ML estimates.

Within ML-DFT (r2SCAN), monoclinic Ta2Cr3In4 [P21/c, monoclinic] is found to have a root mean square (RMS) electron velocity on the Fermi surface of 2.47 ×10⁵ m/s.
monoclinic Sc8Zn2In [C2/c, monoclinic] was studied in ML-DFT (r2SCAN), where its root mean square (RMS) electron velocity on the Fermi surface equals 1.56 ×10⁵ m/s.
Within ML-DFT (r2SCAN), CeGa2Y2 [P4/nmm] is found to have a root mean square (RMS) electron velocity on the Fermi surface of 2.38 ×10⁵ m/s.
Within ML-DFT (r2SCAN), orthorhombic CaY3Mn2V2Cr4B3 [Cmm2, orthorhombic] is found to have a root mean square (RMS) electron velocity on the Fermi surface of 2.02 ×10⁵ m/s.
Within ML-DFT (r2SCAN), tetragonal Ca2La2Rh [P4/mmm, tetragonal] is found to have a root mean square (RMS) electron velocity on the Fermi surface of 3.53 ×10⁵ m/s.
Within ML-DFT (r2SCAN), RhGe4 [P4/nbm] is found to have a root mean square (RMS) electron velocity on the Fermi surface of 6.25 ×10⁵ m/s.
V5In3 [I4/mmm] was studied in ML-DFT (r2SCAN), where its root mean square (RMS) electron velocity on the Fermi surface equals 2.39 ×10⁵ m/s.
Within ML-DFT (r2SCAN), monoclinic MgZn3P [P21/c, monoclinic] is found to have a root mean square (RMS) electron velocity on the Fermi surface of 7.08 ×10⁵ m/s.
ErMg2Ga2CuAg [Cmcm] was studied in ML-DFT (r2SCAN), where its root mean square (RMS) electron velocity on the Fermi surface equals 6.93 ×10⁵ m/s.
orthorhombic HfCrTe [Immm, orthorhombic] was studied in ML-r²SCAN+rVV10, where its root mean square (RMS) electron velocity on the Fermi surface equals 2.97 ×10⁵ m/s.
Within ML-DFT (r2SCAN), tetragonal La3GePt7Au3 [I4mm, tetragonal] is found to have a root mean square (RMS) electron velocity on the Fermi surface of 4.46 ×10⁵ m/s.
Np3InTe [P21/m] was studied in ML-r²SCAN+rVV10, where its root mean square (RMS) electron velocity on the Fermi surface equals 2.16 ×10⁵ m/s.